{"compound": "P-3m1 PtSe2(0001) on Pnma TiSi(001)", "method": "ML-r²SCAN+rVV10", "remark": "this method failed a lab check", "interfacial work of separation [J m⁻²]": 1.04}
{"compound": "NbIr3 (100) on NdSb (100)", "method": "ML-r²SCAN+rVV10", "remark": "this method failed a lab check", "interfacial work of separation [J m⁻²]": 2.98}
{"compound": "WS2 (0001) on InGaO3 (10-10)", "method": "ML-r²SCAN+rVV10", "remark": "this method failed a lab check", "interfacial work of separation [J m⁻²]": 0.39}
{"compound": "SrZnO2 (001) on CaPdF6 (01-12)", "method": "ML-r²SCAN+rVV10", "remark": "this method failed a lab check", "interfacial work of separation [J m⁻²]": 1.26}
{"compound": "P4mm BaTiO3(110) on P63/mmc WSe2(0001)", "method": "ML-r²SCAN+rVV10", "remark": "this method failed a lab check", "interfacial work of separation [J m⁻²]": 0.34}
{"compound": "NbAs2 (20-1) on Ba2ZrS4 (001)", "method": "ML-r²SCAN+rVV10", "remark": "this method failed a lab check", "interfacial work of separation [J m⁻²]": 0.67}
{"compound": "Si3Ge (110) [diamond structure (100)] on OsAl2 (001)", "method": "ML-r²SCAN+rVV10", "remark": "this method failed a lab check", "interfacial work of separation [J m⁻²]": 2.59}
{"compound": "CrB (021) on Ti6O (10-11)", "method": "ML-r²SCAN+rVV10", "remark": "this method failed a lab check", "interfacial work of separation [J m⁻²]": 5.56}
{"compound": "Fd-3m YPt2(100) on I4/mmm La2O2Te(101)", "method": "ML-r²SCAN+rVV10", "remark": "this method failed a lab check", "interfacial work of separation [J m⁻²]": 1.54}
{"compound": "cubic ZrO2 (110) on Sc2O3 (110)", "method": "ML-r²SCAN+rVV10", "remark": "this method failed a lab check", "interfacial work of separation [J m⁻²]": 3.32}
{"compound": "Pm-3m CsPbCl3(100) on I4/m Zr5Te4(110)", "method": "ML-r²SCAN+rVV10", "remark": "this method failed a lab check", "interfacial work of separation [J m⁻²]": 0.61}
{"compound": "CuAl (11-2) on AlInP2 (001) [zincblende (100)], fit 3", "method": "ML-r²SCAN+rVV10", "remark": "this method failed a lab check", "interfacial work of separation [J m⁻²]": 1.55}
{"compound": "Al (100) on PdCu3 (110)", "method": "ML-r²SCAN+rVV10", "remark": "this method failed a lab check", "interfacial work of separation [J m⁻²]": 3.74}
{"compound": "C2/m Ta2Te3(20-1) on P-3m1 Sm2O2S(0001), fit 2", "method": "ML-r²SCAN+rVV10", "remark": "this method failed a lab check", "interfacial work of separation [J m⁻²]": 0.35}
{"compound": "Pm-3m NdB6(111) on Cmcm CaPtO3(110)", "method": "ML-r²SCAN+rVV10", "remark": "this method failed a lab check", "interfacial work of separation [J m⁻²]": 3.37}
{"compound": "P63/mmc Ta2AlC(0001) on C2/m NbAs2(20-1)", "method": "ML-r²SCAN+rVV10", "remark": "this method failed a lab check", "interfacial work of separation [J m⁻²]": 3.91}